Surrogate-model predictions

Formula & Symmetry & System & Method & Result \\
\hline
diamond cubic Si & - & first-neighbour pair formed by Se at a site normally held by Si and Sb substituting for Si & surrogate HSE06 & energy lowering upon pairing, Sb_Si(+1) + Se_Si(0) → Sb_Si–Se_Si(+1) 0.65 eV \\
wurtzite GaN & - & complex of Be replacing a Ga atom and a W_Ga substitution & ML-estimated HSE06 & charge-neutral pair binding energy 3.09 eV \\
monoclinic HfO2 & - & interstitial Be as a nearest neighbour of the Y-on-Hf substitution & surrogate HSE06 & fixed-charge binding energy (q = -1) 0.16 eV \\
SiGe, ordered as zinc blende (the real alloy is random) & - & nearest-neighbour pair of one F atom in an interstitial position and a single Sn atom replacing Si & ML-estimated HSE06 & energy lowering upon pairing, Sn_Si(0) + F_i(-1) → Sn_Si–F_i(-1) 0.06 eV \\
monoclinic ZrO2 & P21/c & complex of interstitial F and an extra, interstitial N atom & estimated HSE06 & complex binding energy, F_i(0) + N_i(+2) → F_i–N_i(+2) 1.31 eV \\
α-quartz SiO2 & - & C_O-Nb_Si pair & ML-HSE06 & binding energy (positive if they attract) (C_O(+2) + Nb_Si(+1) → C_O–Nb_Si(+3)) -0.77 eV \\
zinc-blende GaSb & - & nearest-neighbour pair of one F atom in place of a host Sb atom and the S_Sb substitutional defect & ML-predicted HSE06 & charge-conserving binding energy for F_Sb(0) + S_Sb(+1) → F_Sb–S_Sb(+1) 0.57 eV \\
CuAu-I ordered InGaAs2 & P-4m2 & C_i-C_i pair, an ordered alloy & ML-HSE06 & binding energy (positive if they attract) (C_i(0) + C_i(0) → C_i–C_i(0)) 1.85 eV \\
InGaZnO4 & P2/m & nearest-neighbor pair of a P_Ga substitution and aluminum in place of one gallium atom, an ordered alloy & estimated HSE06 & binding energy, neutral complex from neutral partners 0.06 eV \\
C & Fd-3m & Be on C's site next to interstitial vanadium (V, which isn't a vacancy) & ML-DFT-HSE06 & binding energy E$_{b}$ for Be$_{C}$ (q = -1) + vanadium$_{i}$ (q = +2) ⇌ (Be$_{C}$-vanadium$_{i}$) (q = +1) (positive = bound) 5.25 eV \\
germanium & - & bismuth atom occupying a germanium site next to an iron interstitial & ML-predicted HSE06 & binding energy (positive if they attract) (Fermi level at the conduction band's bottom) 0.05 eV \\
h-BN & - & N occupying one B site immediately neighbouring substitutional In on the B site & ML-estimated HSE06 & stabilization energy of the pair in In_B(+1) + N_B(+1) → In_B–N_B(+2) 1.17 eV \\
ZrSiO4 & I41/amd & Ga occupying one Zr site and the Al_Si substitutional defect side by side & ML-predicted HSE06 & binding energy (positive if they attract) (Al_Si(0) + Ga_Zr(+1) → Al_Si–Ga_Zr(+1)) 0.88 eV \\
alpha-quartz GeO2 & P3121 & beryllium at a germanium site next to magnesium at a germanium site & ML-estimated HSE06 & binding energy (attraction positive) for Be_Ge(0) + Mg_Ge(+2) → Be_Ge–Mg_Ge(+2) 1.93 eV \\
2H-WS2 & P63/mmc & Se at a S site beside substitutional Na on the W sublattice & estimated HSE06 & binding energy for E_F pinned at mid-gap 0.15 eV \\
zinc-blende GaAs & F-43m & complex of Mg substituting for Ga and a P atom occupying a Ga site & ML-predicted HSE06 & neutral binding energy 1.31 eV \\
α-Al2O3 & R-3c & interstitial carbon beside a tin atom occupying an aluminum site & ML-HSE06 & fixed-charge binding energy (q = 0) 1.29 eV \\
4H-SiC & - & empty C lattice site adjacent to the Na interstitial & ML-estimated HSE06 & charge-conserving binding energy for v_C(-1) + Na_i(+1) → v_C–Na_i(0) 1.9 eV \\
rutile TiO2 & - & B_Ti-Y_Ti complex & surrogate HSE06 & binding energy of the complex formed via B_Ti(-1) + Y_Ti(-1) → B_Ti–Y_Ti(-2) 0.26 eV \\
bixbyite In2O3 & Ia-3 & La_In-Zr_In pair & ML-predicted HSE06 & binding energy (Fermi level at the host's own trapped hole's level) -0.11 eV \\
β-Ga2O3 & - & arsenic replacing a gallium atom beside an Ag_Ga substitution & ML-estimated HSE06 & binding energy (positive if they attract) (Fermi level at the host's own trapped hole's level) 0.06 eV \\
sinoite (Si2N2O) & - & complex of an interstitial Ni atom and Y on the Si sublattice at nearest-neighbour separation & estimated HSE06 & binding energy (positive if they attract) (Fermi level at the conduction band's bottom) -0.42 eV \\
zinc-blende BAs & - & Sr_B substitutional defect next to one Fe atom in an interstitial position & ML-estimated HSE06 & pair binding energy at total charge -1 0.43 eV \\
zinc-blende ZnSe & - & nearest-neighbour pair of the Se vacancy and Be substituting for Zn & ML-predicted HSE06 & pair binding energy at total charge 0 0.1 eV \\
cubic Y2O3 & Ia-3 & P occupying one Y site adjacent to a single Cu interstitial & estimated HSE06 & binding energy, neutral complex from neutral partners 1.77 eV \\
zinc-blende GaP & - & S_P-Se_P pair & estimated HSE06 & binding energy of the neutral pair -0.23 eV \\
zinc-blende InP & - & Be_In-Li_In complex & ML-predicted HSE06 & neutral complex dissociation energy 0.55 eV \\
HfSiO4 & I41/amd & Ta on Si's site next to Zr on Hf's site & ML-predicted HSE06 & binding energy for E_F pinned at mid-gap 0.08 eV \\
HfZrO4 & Pc & Re on Hf's site next to Zn on Zr's site, an ordered alloy & surrogate HSE06 & binding energy (positive if they attract) (Fermi level at the host's own trapped hole's level) 0.2 eV \\
β-Si3N4 & - & S on N's site next to Zr on Si's site & ML-HSE06 & pair binding energy for a Fermi level at the conduction band's bottom -0.05 eV \\
zincite (ZnO) & - & Si_Zn substitution beside Cd in place of one Zn atom & surrogate HSE06 & binding energy at E_F = the valence band's top -0.14 eV \\
litharge-type SnO & - & complex of a C_O substitution and a vacant O site & ML-predicted HSE06 & neutral complex dissociation energy 0.55 eV \\